Surrogate-model predictions for materials that may not exist (not first-principles results)

ML-r2SCAN+rVV10 predicts that NaCl(100)/PrOI(001) (remark: this method failed a lab check) has an ideal work of separation of 0.2 J m⁻².

ML-r2SCAN predicts that a neutral oxygen vacancy in TiRb2TeO6 [#9] (O-rich regime) has a formation energy E_f of 2.3 eV.

ML-r2SCAN+rVV10 predicts that single-layer GeSe/Au(110) has a work of separation without relaxation of 1.1 J m⁻².

ML-r2SCAN gives amorphous Si47B36Co17 (remark: a learned potential made the glass) a per-atom formation energy of 0.2 eV/atom.

ML-r2SCAN predicts that an amorphous SiO2–HfO2 dielectric stack incorporating a layer of Po–Ta–O with cation fractions of 50% Po and 50% Ta (remark: a learned potential made the glass; this method failed a lab check; the HfO2 is largely crystalline) has a ΔVth of -0.80 V.

an ML model of a learned potential gives amorphous Se54La46 oxynitride with 24% N a dens. of 5.1 g/cm^3.

ML-r2SCAN+rVV10 gives the (010) surface of Ru3As2 [#12] a surface energy σ of 1.8 J m⁻².

ML-r2SCAN+rVV10 gives Na(100)/AgGaS2(110) (remark: this method failed a lab check) an ideal work of separation of 1.1 J m⁻².